Output of a DFT surrogate for materials that may not exist (not calculations).

formula	symmetry	system	method	energy to exchange two nearby atoms [eV]
Sr2Fe2O5	C2/m, No. 12	pair of Sr_Fe and Fe_Sr antisite defects, charge: 0	ML-r2SCAN+U	2.87
ScNbIr5Rh	R3m, No. 160	pair of Ir_Sc and Sc_Ir antisite defects, charge: 0	ML-r²SCAN	2.04
Pd7B3	P63mc, No. 186	pair of B_Pd and Pd_B antisite defects, charge: 0	ML-r²SCAN	4.31
Mg2IrSn	P42/mnm, No. 136	pair of Sn_Ir and Ir_Sn antisite defects, charge: 0	ML-r²SCAN	2.13
Pd3As2S8	P-3m1, No. 164	pair of As_S and S_As antisite defects, charge: 0	ML-r2SCAN+rVV10	1.86
MgCu2O3	Cc, No. 9	pair of Mg_Cu and Cu_Mg antisite defects, charge: 0	ML-r²SCAN	0.27
CrMnMoO7	P-1, No. 2	pair of Mo_Mn and Mn_Mo antisite defects, charge: 0	ML-r2SCAN+U	2.00
Y2Ge2O7	C2/m	Ge and Y on each other's sites, charge: 0	ML-r²SCAN	2.93
LaMo3C4	Pm-3m, No. 221	pair of Mo_La and La_Mo antisite defects, charge: 0	ML-r²SCAN	1.23
C9H13NO4	P21, No. 4	pair of H_O and O_H antisite defects, charge: 0	ML-r2SCAN+rVV10	1.47
La12Zn2Ni2BC	P21/m, No. 11	pair of Zn_La and La_Zn antisite defects, charge: 0	ML-r²SCAN	1.59
ScGa4Sn	F-43m, No. 216	pair of Sc_Sn and Sn_Sc antisite defects, charge: 0	ML-r²SCAN	0.73
SrMn2O6	P-31m, No. 162	pair of Mn_Sr and Sr_Mn antisite defects, charge: 0	ML-r²SCAN	5.09
SnTe3	Cmcm, No. 63	pair of Te_Sn and Sn_Te antisite defects, charge: 0	ML-r2SCAN+rVV10	0.43
Ti4Ru3	R-3, No. 148	pair of Ru_Ti and Ti_Ru antisite defects, charge: 0	ML-r²SCAN	2.06
FeCo6Mg5	Cmmm	Mg and Fe on each other's sites, charge: 0	ML-r²SCAN	-0.10
Co2RuAl	I4mm, No. 107	pair of Co_Ru and Ru_Co antisite defects, charge: 0	ML-r²SCAN	-0.13
AgAsS	Pnma, No. 62	pair of As_Ag and Ag_As antisite defects, charge: 0	ML-r²SCAN	1.62
Mg4CdS5	R3m, No. 160	pair of Cd_Mg and Mg_Cd antisite defects, charge: 0	ML-r²SCAN	-0.23
NbRh2Pd	P4/mmm, No. 123	pair of Pd_Rh and Rh_Pd antisite defects, charge: 0	ML-r²SCAN	0.10
Sc2Al3	Fdd2, No. 43	pair of Sc_Al and Al_Sc antisite defects, charge: 0	ML-r²SCAN	1.75
FeRh4PdSb2	P4/mmm	Pd and Fe on each other's sites, charge: 0	ML-r²SCAN	0.25
Na4Cu4F3	P-3	Cu and F on each other's sites, charge: 0	ML-r²SCAN	2.13
KFeMoO5	Pm, No. 6	pair of Mo_Fe and Fe_Mo antisite defects, charge: 0	ML-r2SCAN+U	2.15
Sb16O21S3	P-1, No. 2	pair of S_O and O_S antisite defects, charge: 0	ML-r2SCAN+rVV10	1.01
Ti2AlN	P63/mmc	Al and Ti on each other's sites, charge: 0	ML-r²SCAN	2.80
AlAs	P63mc, No. 186	pair of As_Al and Al_As antisite defects, charge: 0	ML-r2SCAN+rVV10	3.43
Ca3ReN3	Cmcm, No. 63	pair of Re_Ca and Ca_Re antisite defects, charge: 0	ML-r²SCAN	5.43
Co9Zn7Sb8	Fm-3m, No. 225	pair of Co_Zn and Zn_Co antisite defects, charge: 0	ML-r²SCAN	0.78
CdTe	F-43m, No. 216	pair of Cd_Te and Te_Cd antisite defects, charge: 0	ML-r²SCAN	4.91
Mn3TiTe4	P-43m, No. 215	pair of Te_Ti and Ti_Te antisite defects, charge: 0	ML-r²SCAN	4.02
MgCu3Zn2	P4/mmm	Cu and Zn on each other's sites, charge: 0	ML-r²SCAN	0.01